Estimates from a network trained on simulations for possibly hypothetical materials:

With ML-r2SCAN meta-GGA, we obtain for CsCuZnF$_{6}$ (P312) an electron m* (∥ c) of 33 m_0.
With ML-r2SCAN meta-GGA, we obtain for Pr$_{2}$Ge$_{3}$O$_{8}$Br$_{2}$ (Pbcn) an electron m* (∥ c) of 0.41 m_0.
With ML-r2SCAN+rVV10, we obtain for KLiTiS$_{3}$ (C222$_{1}$) an electron m* (∥ c) of 0.64 m_0.
Calculations on Cs2KAlSb2 (Ibam) with ML-r2SCAN+rVV10 yield an electron m* (∥ c) of 0.39 m_0.
With ML-r2SCAN+rVV10, we obtain for MgAl$_{2}$SnSb$_{4}$ (I$\bar{4}$) an electron m* (∥ c) of 0.31 m_0.
Calculations on NaLa$_{2}$GaO$_{5}$ (Cmc2$_{1}$) with ML-r2SCAN meta-GGA yield an electron m* (∥ c) of 0.58 m_0.
Calculations on Cs$_{2}$Sr(N$_{3}$)$_{4}$ (Cmcm) with ML-r2SCAN meta-GGA yield an electron m* (∥ c) of 2.40 m_0.
Calculations on KBaSbO$_{4}$ (P4/nmm) with ML-r2SCAN meta-GGA yield an electron m* (∥ c) of 0.83 m_0.